Estimated by a model fitted to DFT

RuAl (100) [Pm-3m] on top of SiS2 (010) [Ibam]; ML-r2SCAN+rVV10 (remark: this method failed a lab check: work of separation); work of separation per unit area: 2.92 J m⁻²
Mg (10-11) [P6_3/mmc] on top of TaN (10-11) [P-6m2]; ML-r2SCAN+rVV10; work of separation per unit area: 2.44 J m⁻²
GaSb (110) [F-43m] on top of Xe (111) [Fm-3m]; ML-r2SCAN+rVV10; work of separation per unit area: 0.16 J m⁻²
CuAu (101) [P4/mmm] on top of Pt (111) [Fm-3m]; ML-r2SCAN+rVV10; work of separation per unit area: 3.41 J m⁻²
Fm-3m Co2MnSi(111) on P-31c Ti3O(0001); ML-r2SCAN+rVV10; work of separation per unit area: 4.82 J m⁻²
TaAs (001) [I4_1md] on top of GeAsSe (001) [Pnna]; ML-r2SCAN+rVV10 (remark: this method failed a lab check: work of separation); work of separation per unit area: 1.82 J m⁻²
Pd2Si (10-10) [P-62m] on top of NaScO2 (0001) [R-3m]; ML-r2SCAN+rVV10 (remark: this method failed a lab check: work of separation); work of separation per unit area: 0.76 J m⁻²
LaCuOS (102) [P4/nmm] on top of AlGaAs2 (100) [P-4m2] [zincblende (110)]; ML-r2SCAN+rVV10; work of separation per unit area: 1.11 J m⁻²
Ru (0001) deposited on AlF3 (11−20) (rhombohedral trifluoride type); ML-r2SCAN+rVV10 (remark: this method failed a lab check: a work of adhesion's change between two substrates); interface separation energy: 0.36 J m⁻²
PtAl (110) [P2_13] on top of LiPb (11-20) [R-3m]; ML-r2SCAN+rVV10; work of separation per unit area: 2.07 J m⁻²
Fe(110) on Ca-ended CaSnO3(010) (orthorhombic perovskite structure); ML-r2SCAN+rVV10 (remark: this method failed a lab check: a work of adhesion's change between two substrates); interface separation energy: 1.18 J m⁻²
P63/mcm Hf5Si3(10-10) on I4/m Hf5Te4(110); ML-r2SCAN+rVV10; work of separation per unit area: 2.31 J m⁻²
Pnma MoGe2(001) on P63/m Ba4Ta2O9(0001); ML-r2SCAN+rVV10 (remark: this method failed a lab check: work of separation); work of separation per unit area: 0.74 J m⁻²
In(101) on LaOCl(001) (matlockite structure); ML-r2SCAN+rVV10 (remark: this method failed a lab check: a work of adhesion's change between two substrates); interface separation energy: 0.29 J m⁻²
Al3Sc (111) deposited on Ta2Si (101) (CuAl2 type); ML-r2SCAN+rVV10 (remark: this method has passed no lab check, and failed one on pairs that react); interface separation energy: 3.16 J m⁻²
Pt2Si3 (0001) [P6_3/mmc] on top of TiGe2 (001) [Fddd]; ML-r2SCAN+rVV10; work of separation per unit area: 2.61 J m⁻²
C (0001) [P6_3/mmc] on top of CuS2 (100) [Pa-3]; ML-r2SCAN+rVV10; work of separation per unit area: 0.3 J m⁻²
NiS (11-20) [R3m] on top of Ga2Se3 (010) [Cc]; ML-r2SCAN+rVV10 (remark: this method failed a lab check: work of separation); work of separation per unit area: 0.94 J m⁻²
Pt3Sn (111) deposited on Mg-ended MgB2 (0001) (aluminium diboride type); ML-r2SCAN+rVV10 (remark: this method has passed no lab check, and failed one on pairs that react); interface separation energy: 3.44 J m⁻²
NdB6 (111) [Pm-3m] on top of B (10-11) [R-3m]; ML-r2SCAN+rVV10 (remark: this method failed a lab check: work of separation); work of separation per unit area: 2.39 J m⁻²
CrB4 (100) [Pnnm] on top of BeTe (110) [F-43m]; ML-r2SCAN+rVV10 (remark: this method failed a lab check: work of separation); work of separation per unit area: 1.89 J m⁻²
FeNi (101) [P4/mmm] on top of CaTi2O4 (021) [Cmcm]; ML-r2SCAN+rVV10; work of separation per unit area: 3.04 J m⁻²
Nb (110) deposited on BeAl2O4 (100) (olivine type); ML-r2SCAN+rVV10 (remark: this method failed a lab check: a work of adhesion's change between two substrates); interface separation energy: 2.01 J m⁻²
P63/mmc Be(10-11) on I-42d CuAlSe2(103); ML-r2SCAN+rVV10 (remark: this method failed a lab check: work of separation); work of separation per unit area: 1.31 J m⁻²